Estimated by a model fitted to DFT

Ag$_2$BaGeS$_4$ (100) deposited on La$_2$GeI$_2$ (0001) was studied in ML-r²SCAN+rVV10, where its work of separation per unit area equals 0.21 J m-2.
Within ML-r²SCAN+rVV10, Nb$_3$Te (111) deposited on hexagonal ZnS (10$\bar{1}$0) (remark: this method failed a lab check: work of separation) is found to have a work of separation per unit area of 1.97 J m-2.
Within ML-r²SCAN+rVV10, P63/mmc Hf(10-10) on P21/m V2O5(001) (remark: this method failed a lab check: work of separation) is found to have a work of separation per unit area of 5.36 J m-2.
Within ML-r²SCAN+rVV10, Ta$_2$B (101) deposited on CuSbS$_2$ (001) (remark: this method failed a lab check: work of separation) is found to have a work of separation per unit area of 3.65 J m-2.
Within ML-r²SCAN+rVV10, Hf (10$\bar{1}$1) deposited on Au (110) is found to have a work of separation per unit area of 4.23 J m-2.
BaTe$_3$ (100) deposited on Mg$_4$Nb$_2$O$_9$ (0001) was studied in ML-r²SCAN+rVV10, where its work of separation per unit area equals 0.35 J m-2.
Within ML-r²SCAN+rVV10, NbPd$_3$ (001) deposited on SrUO$_4$ (01$\bar{1}$2) (remark: this method failed a lab check: work of separation) is found to have a work of separation per unit area of 2.51 J m-2.
the interface between Rh (111) and B-terminated aluminium diboride-type MgB$_2$ (10$\bar{1}$4) was studied in ML-r²SCAN+rVV10 (remark: this method has passed no lab check, and failed one on pairs that react), where its interface separation energy equals 3.96 J m-2.
Within ML-r²SCAN+rVV10, InTe (100) deposited on PtS (101) (remark: this method failed a lab check: work of separation) is found to have a work of separation per unit area of 1.09 J m-2.
Within ML-r²SCAN+rVV10, R-3m Sb(0001) on Immm Nb3B4(001) is found to have a work of separation per unit area of 2.37 J m-2.
Within ML-r²SCAN+rVV10, In (110) deposited on Ag$_3$PS$_4$ (100) (remark: this method failed a lab check: work of separation) is found to have a work of separation per unit area of 0.8 J m-2.
InSb (110) deposited on NiBr$_2$ (0001) was studied in ML-r²SCAN+rVV10, where its work of separation per unit area equals 0.22 J m-2.
Within ML-r²SCAN+rVV10, P4/mmm NbIr(110) on I4/mcm CoSn2(101) is found to have a work of separation per unit area of 3.45 J m-2.
Within ML-r²SCAN+rVV10, Fm-3m Cu(111) on Fm-3m Cs2TeBr6(111) (remark: this method failed a lab check: work of separation) is found to have a work of separation per unit area of 0.74 J m-2.
PtSn$_2$ (111) deposited on CaCd$_2$As$_2$ (10$\bar{1}$1) was studied in ML-r²SCAN+rVV10 (remark: this method failed a lab check: work of separation), where its work of separation per unit area equals 0.77 J m-2.
Within ML-r²SCAN+rVV10, MgAl$_2$O$_4$ (100) deposited on NaCl (110) is found to have a work of separation per unit area of 0.88 J m-2.